Source of all values: a machine-learned model estimating the named method's output, not calculations or measurements. Some random noise has been added.

Within ML-predicted HSE, the binding energy Eb for neutral defects (energy cost of separating the pair) for the Zn_Ge-H_Ge associate in zinc-blende SiGe (F-43m, No. 216, atomically ordered alloy) comes to 1.2 eV.
We consider interstitial Co next to interstitial Nb in zinc-blende InP (F-43m), for which the ML-predicted HSE E_b (> 0 is attractive) for neutral pair from neutral constituents is 1.7 eV.
ML-predicted HSE predicts the E$_{b}$ for neutral defects (positive if bound) for the Sc–Ge complex ($\mathrm{Sc_{i}}$–$\mathrm{Ge_{Mg}}$) in rock-salt MgO to be 5.0 eV.
For the complex binding energy (isolated defects minus complex) for neutral pair from neutral constituents of the complex formed by an Al self-interstitial and a N-for-As substitution (Alᵢ–N_{As}) in zinc blende AlAs, ML-predicted HSE yields 0.7 eV.
Note that the ML-predicted HSE binding energy (cost of moving the two defects far apart, all species neutral) for 1L WS2 containing bromine occupying one S site and an adsorbed vanadium atom as nearest neighbours is 2.8 eV.
Using ML-predicted r²SCAN, we find that the relaxed separation energy per unit area for an overlayer of Sc(0001) on sinoite-structured Si2N2O(110) with a sheet density of 7.9e14 zirconium atoms per cm² at the buried interface (remark: not checked against measurements) is 2.5 J m⁻².
